Learned estimates of DFT results for possibly hypothetical materials

1. amorphous Ge52Si13Te22Se13: ML-r2SCAN (remark: a learned potential made the glass) zero-frequency dielectric constant 20
2. amorphous Si36C27H25O12 at 2.116 g/cm³: ML-r2SCAN (remark: a learned potential made the glass) zero-frequency dielectric constant 6.3
3. amorphous Fe62Ca18Mg17Al3 oxide: ML-r2SCAN (remark: a learned potential made the glass) zero-frequency dielectric constant 13
4. amorphous GaGeSeS (atomic ratio Ga:Ge:Se:S = 11:30:22:37): ML-r2SCAN (remark: a learned potential made the glass) zero-frequency dielectric constant 12
5. amorphous GeAsTeSe (atomic ratio Ge:As:Te:Se = 11:25:15:49): ML-r2SCAN (remark: a learned potential made the glass) zero-frequency dielectric constant 12
6. amorphous In–Ge–O (20.6 at.% In, 16.2 at.% Ge and 63.2 at.% O): ML-r2SCAN (remark: a learned potential made the glass) zero-frequency dielectric constant 13
7. amorphous Al–Te–Si–O (13.1 at.% Al, 11.4 at.% Te, 11 at.% Si and 64.5 at.% O): ML-r2SCAN (remark: a learned potential made the glass) zero-frequency dielectric constant 8
8. amorphous Ga–Al–Nb–O (32.8 at.% Ga, 3.9 at.% Al, 2.3 at.% Nb and 60.9 at.% O): ML-r2SCAN (remark: a learned potential made the glass) zero-frequency dielectric constant 12
9. amorphous Si–Y–Al–O (19.8 at.% Si, 11.5 at.% Y, 4.7 at.% Al and 64 at.% O): ML-r2SCAN (remark: a learned potential made the glass) zero-frequency dielectric constant 9
10. amorphous Ta–Si–Zr–Al–O (12.6 at.% Ta, 9.4 at.% Si, 7.9 at.% Zr, 1.6 at.% Al and 68.5 at.% O): ML-r2SCAN (remark: a learned potential made the glass) zero-frequency dielectric constant 12
11. amorphous Al–In–O (23.6 at.% Al, 16.4 at.% In and 60 at.% O): ML-r2SCAN (remark: a learned potential made the glass) zero-frequency dielectric constant 12
12. amorphous SnGeSe (atomic ratio Sn:Ge:Se = 37:48:15): ML-r2SCAN (remark: a learned potential made the glass) zero-frequency dielectric constant 29
13. amorphous In74Ge17Co9 oxide: ML-r2SCAN (remark: a learned potential made the glass) zero-frequency dielectric constant 15
14. amorphous Pb–Si–O (27.7 at.% Pb, 14.9 at.% Si and 57.4 at.% O): ML-r2SCAN (remark: a learned potential made the glass) zero-frequency dielectric constant 15
15. amorphous La–Si–P–O (27.8 at.% La, 7.5 at.% Si, 2.3 at.% P and 62.4 at.% O): ML-r2SCAN (remark: a learned potential made the glass) zero-frequency dielectric constant 20
16. amorphous Zr–B–Ca–O (21.2 at.% Zr, 9.3 at.% B, 6.7 at.% Ca and 62.9 at.% O): ML-r2SCAN (remark: a learned potential made the glass) zero-frequency dielectric constant 17
17. amorphous Hf–B–Si–O–N (16.9 at.% Hf, 12.6 at.% B, 6.5 at.% Si, 60.8 at.% O and 3.2 at.% N): ML-r2SCAN (remark: a learned potential made the glass) zero-frequency dielectric constant 10
18. amorphous Ta64Zn31Al5 oxide: ML-r2SCAN (remark: a learned potential made the glass) zero-frequency dielectric constant 17
19. amorphous Ti44Ta42Al9Hf5 oxide: ML-r2SCAN (remark: a learned potential made the glass) zero-frequency dielectric constant 21
20. amorphous Ca–Hf–O (46.3 at.% Ca, 2.4 at.% Hf and 51.2 at.% O): ML-r2SCAN (remark: a learned potential made the glass) zero-frequency dielectric constant 14
21. amorphous Si–Ca–Al–O (21.6 at.% Si, 7.8 at.% Ca, 7.8 at.% Al and 62.8 at.% O): ML-r2SCAN (remark: a learned potential made the glass) zero-frequency dielectric constant 6.4
22. amorphous Zn–Sn–P–O (28.9 at.% Zn, 11.1 at.% Sn, 2.6 at.% P and 57.4 at.% O): ML-r2SCAN (remark: a learned potential made the glass) zero-frequency dielectric constant 13
23. amorphous Al–Ta–Hf–O (17.3 at.% Al, 13.6 at.% Ta, 3.1 at.% Hf and 66 at.% O): ML-r2SCAN (remark: a learned potential made the glass) zero-frequency dielectric constant 13
24. amorphous La62Zr24Cr14 oxynitride with 17% N: ML-r2SCAN (remark: a learned potential made the glass) zero-frequency dielectric constant 25
25. amorphous SnAsTe (atomic ratio Sn:As:Te = 46:6:48): ML-r2SCAN (remark: a learned potential made the glass) zero-frequency dielectric constant 40
26. amorphous Hf63Si27Sr10 oxide: ML-r2SCAN (remark: a learned potential made the glass) zero-frequency dielectric constant 13
27. amorphous Si–Na–O (32.1 at.% Si, 2.4 at.% Na and 65.5 at.% O): ML-r2SCAN (remark: a learned potential made the glass) zero-frequency dielectric constant 4.2
28. amorphous Ti–Nb–Zn–O (15.1 at.% Ti, 11.8 at.% Nb, 6.7 at.% Zn and 66.4 at.% O): ML-r2SCAN (remark: a learned potential made the glass) zero-frequency dielectric constant 26
29. amorphous Lu92P8 oxide: ML-r2SCAN (remark: a learned potential made the glass) zero-frequency dielectric constant 14
30. amorphous Al65Te22Zn13 oxide: ML-r2SCAN (remark: a learned potential made the glass) zero-frequency dielectric constant 11
31. amorphous Si–Mg–O–N (25.9 at.% Si, 18 at.% Mg, 29.2 at.% O and 27 at.% N): ML-r2SCAN (remark: a learned potential made the glass) zero-frequency dielectric constant 9
32. amorphous La62Si15Nb12Bi11 oxide: ML-r2SCAN (remark: a learned potential made the glass) zero-frequency dielectric constant 22